Crystal, Space group, System, Theory, Surface energy σ [J/m²]
monoclinic Co₅Fe₄Ge, C2/m, (20-1) surface plane, ML-r2SCAN, 2.51
triclinic N₁₈Nb₃₅Sb, P1, (01-1) surface plane, ML-r2SCAN, 2.57
RbZnP, P-6m2, (10-10) surface, ML-r²SCAN+rVV10, 0.59
rhombohedral BiIn₄NaS₈, R3m, (10-14) surface plane, ML-r²SCAN+rVV10, 0.47
tetragonal Au₆Ba₂Ca₉Ge₂Sr₂, P4/mmm, (111) surface plane, ML-r2SCAN, 0.60
C15 GdRh₂, -, (210) surface plane, ML-r2SCAN, 1.91
cubic BCuGa, F-43m, (331) surface plane, ML-r2SCAN, 1.10
hexagonal CoHg₃, P6₃/mmc, (10-11) surface plane, ML-r2SCAN, 0.41
orthorhombic AlLuSi, Cmcm, (100) surface plane, ML-r2SCAN, 1.37
rhombohedral PtS₄Sn, R-3m, (10-11) surface plane, ML-r²SCAN+rVV10, 0.65
orthorhombic LaMgSi, Pnma, (001) surface plane, ML-r2SCAN, 0.95
hexagonal Mg₂S₈Ti₃, P6₃mc, (21-30) surface plane, ML-r²SCAN+U, 0.47